Estimated by a model fitted to DFT

We ran ML-predicted HSE06 on a vacancy on the Al sublattice immediately neighbouring P on the O sublattice in θ-Al2O3 (C2/m) (remark: shallow levels aren't counted) and found that its transition level above valence band (+2/0) is 2.32 eV. We ran ML-HSE06 on a nearest-neighbor pair of a Na_i interstitial and bromine substituting for nitrogen in alpha-GaN and found that its binding energy of the neutral pair is 0.18 eV. When a single Li atom replacing In adjacent to the V_In defect in cubic In2O3 is calculated with ML-HSE06, the binding energy for Li_In(+1) + v_In(+1) → Li_In–v_In(+2) is 1.31 eV. We ran estimated r2SCAN on P(C) diffusing via V(C) in TiC (rock-salt) and found that its migration barrier is 4.47 eV. We ran ML-HSE06 on scandium replacing a silicon atom next to a Sn_Si substitution in 4H-SiC and found that its charge-conserving binding energy for Sc_Si(0) + Sn_Si(0) → Sc_Si–Sn_Si(0) is -0.05 eV. We ran ML-estimated HSE06 on molybdenum in place of one gallium atom beside carbon in place of one phosphorus atom in zinc-blende GaP and found that its binding energy (positive if they attract) (C_P(-1) + Mo_Ga(+2) → C_P–Mo_Ga(+1)) is 0.99 eV. When the Fe_Al substitutional defect paired with the Fe-on-Al substitution at nearest-neighbour distance in wurtzite AlN is calculated with ML-estimated HSE06, the energy released by the reaction Fe_Al(-1) + Fe_Al(-1) → Fe_Al–Fe_Al(-2) is -0.31 eV. We ran estimated HSE06 on the Fe_Mo-V_S pair in 2H-MoS2 (P63/mmc) and found that its binding energy for E_F pinned at mid-gap is 0.09 eV. When the nearest-neighbour pair of one Ta atom in place of a host Hf atom and As occupying one Hf site in polar orthorhombic HfO2 is calculated with ML-predicted HSE06 (remark: shallow levels aren't counted), the energy of the -4/-6 transition above the valence band top is 5.64 eV. We ran estimated HSE06 on a complex of an interstitial Cr atom and one Fe atom in place of a host Zn atom at nearest-neighbour separation in InGaZnO4 (P2/m) (an ordered alloy) (remark: shallow levels aren't counted) and found that its transition level above valence band (+2/+1) is 1.92 eV. We ran surrogate HSE06 on a complex of a Ge atom occupying a Si site and P in place of one Si atom in α-quartz SiO2 and found that its binding energy (positive if they attract) (Fermi level at the conduction band's bottom) is 0.53 eV. We ran surrogate HSE06 on the Ga_Y-Nb_Y complex in bixbyite Y2O3 and found that its defect-pair binding energy for Ga_Y(0) + Nb_Y(+1) → Ga_Y–Nb_Y(+1) is 0.35 eV.